Approximate values: calculated results with some random noise added.

The approximate DFT (r2SCAN) data give the substitutional impurity energy in the first atomic plane of silicon, referenced to the principal interfacial site for Zn_Ge or Zn_Si at the Si0.75Ge0.25/Si(110) interface (sheet concentration of 1.19×10¹⁴ atoms/cm²) (remark: the alloy is an ordered stand-in) as about 0.10 eV.
Using approximate DFT (r2SCAN), we find that the transition level (3+/4+) above Ev for the C_Al-V_O complex in corundum (aluminium oxide) (remark: a lower state of C_Al–v_O(+4) may be missing; C_Al–v_O(+4) may not be converged; C_Al–v_O(+3) may not be converged; C_Al–v_O can rearrange into a lower defect) is -0.8 eV.
The approximate DFT (r2SCAN) prediction for the Qd of the Al–vacancy pair moving on the Nb sublattice in niobium metal is about 3.19 eV.
Approximate r²SCAN (VASP, unrelaxed) | sample 3 of the junction between amorphous Pt0.50Si0.50 and the underlying Si with one P atom in an interstice of the film (site 3, coordination shell of 5 Pt and 3 Si) | segregation energy relative to the bulk | about 2.5 eV
The approximate DFT (r2SCAN) data give the grain-boundary segregation free energy ΔG_seg for Y in W at 800 K as about -1.7 eV.
System: the Zr–vacancy pair moving on the Hf sublattice in polar orthorhombic hafnium dioxide (net charge -4) (remark: The r2SCAN search in 96 sites also met a path whose top is at only about 2.3 eV); functional: approximate DFT (r2SCAN); migration energy barrier Em parallel to the (0 1 0) plane: about 3.0 eV.
The E_seg per defect for a Σ3(111) CSL boundary in Mo hosting sulfur in interstitial void no. 1, according to approximate r²SCAN (Ansatz, on a learned potential's structure, mesh ang: 24), is -2.07 eV.
Note on In0.1875Al0.75Ga0.0625N/Al0.3125Ga0.6875N on In0.0625Al0.9375N(0001) (remark: this method failed a lab check: barrier for holes): band offset VBM(first layer) − VBM(second layer) with approximate HSE06 + SOC is about -0.1 eV.
According to approximate DFT (r2SCAN), the energy on the substitutional site in the interior of Si relative to the main interface site for Sb in place of Ge or Si at the interface of Ge on Si(111) (1.95×10¹⁴ per cm²) equals about -0.08 eV.
For Ta dissolved in Co at 700 K, the grain-boundary segregation free energy ΔG_seg at the approximate DFT (r2SCAN) level of theory is -0.55 eV.
Entry for the 2D heterostructure Bi2Se3/GeSe (remark: unreliable, as it has next to no gap): approximate r²SCAN+rVV10 with HSE06 band edges band offset CBM(top layer) − CBM(bottom layer) = -2.1 eV.
Result for the 2D heterostructure BiTeCl/In2Se3-oct (remark: this method failed a lab check: barrier for holes), approximate r²SCAN+rVV10 with HSE06 band edges level, band offset VBM(bottom layer) − VBM(top layer): 0.89 eV.
Going by approximate r²SCAN (VASP, relaxed), the segregation energy relative to the bulk for Ga substituting for Ge in plane 5 (site 3, 1 Ge and 3 Si neighbors) at the a-Ti0.50(Si,Ge)0.50/Si0.5Ge0.5 interface, sample 13 should be 0.16 eV.
For the P_Si-Ti_Hf complex in hafnon (hafnium orthosilicate), the pair binding energy (> 0 is attractive) for (P_Si-Ti_Hf)′ from P_Si• + Ti_Hf′′ at the approximate hybrid DFT (HSE06) level of theory is about 0.86 eV.
Turning to the Hf_Al-Y_Al complex in corundum (aluminium oxide) (remark: some electrons of Hf_Al–Y_Al(-2) may be the host's own), the approximate DFT (r2SCAN) double acceptor level (2-/-) above Ev amounts to about 6.58 eV.
The double donor level (+/2+) above Ev that approximate PBE0 assigns to B on Al's site next to interstitial N in wurtzite AlN (P63mc) is about 2.35 eV.
If approximate hybrid DFT (HSE06) is used for the Al_Ge-N_O complex in rutile germanium oxide (remark: Al_Ge–N_O(+3) has rearranged away from the named sites; the host may rearrange around N_O(+4)), the resulting pair binding energy (> 0 is attractive) for (Al_Ge-N_O)••• from Al_Ge′ + N_O•••• is about 2.6 eV.
